Estimated by a model fitted to DFT

- I4/mcm Co2B(101) on I41md NbP(001): surrogate r2SCAN+rVV10 work of separation 4.82 J/m²
- Fm-3m ZrC(100) on R-3m RbLaO2(0001): surrogate r2SCAN+rVV10 (remark: this method failed a lab check: work of separation) work of separation 0.28 J/m²
- P4/nmm ZrSiS(001) on P63/mmc Be(10-10): surrogate r2SCAN+rVV10 work of separation 1.12 J/m²
- Cmcm LaRh(010) on I4_1/amd Mo2N(100): surrogate r2SCAN+rVV10 work of separation 2.5 J/m²
- Fm-3m Co2MnSn(111) on P6_3/mmc ScTe(10-13): surrogate r2SCAN+rVV10 work of separation 2.99 J/m²
- Im-3m Ta(100) on P6_3/mmc Ho(10-11): surrogate r2SCAN+rVV10 work of separation 3.33 J/m²
- Im-3m Ta(110) on Pm-3m Ca3PN(100): surrogate r2SCAN+rVV10 (remark: this method failed a lab check: work of separation) work of separation 1.91 J/m²
- P4_2/mmc PtS(001) on Fm-3m LaP(100): surrogate r2SCAN+rVV10 work of separation 1.06 J/m²
- Pm-3n Nb3Sn(111) on P-6m2 WN(0001): surrogate r2SCAN+rVV10 work of separation 5.2 J/m²
- Fm-3m TbAs(100) on I4/mmm Ba2ZrO4(001): surrogate r2SCAN+rVV10 (remark: this method failed a lab check: work of separation) work of separation 1.09 J/m²
- Cmcm CrB(111) on Fm-3m CoSi2(111): surrogate r2SCAN+rVV10 work of separation 3.34 J/m²
- I4/mcm Hf2Ge(112) on R-3m Ba3Nb2O8(0001): surrogate r2SCAN+rVV10 (remark: this method failed a lab check: work of separation) work of separation 1.05 J/m²
- Fm-3m Ir(111) on Fm-3m Co2MnSn(100): surrogate r2SCAN+rVV10 work of separation 5.06 J/m²
- P2_13 CoSi(110) on Fm-3m ErSb(100): surrogate r2SCAN+rVV10 work of separation 1.6 J/m²
- P-3m1 PtSe2(0001) on P6_3/mmc Ru(10-10): surrogate r2SCAN+rVV10 work of separation 2.13 J/m²
- Pm-3m NiAl(110) on Fm-3m Al(100): surrogate r2SCAN+rVV10 work of separation 2.86 J/m²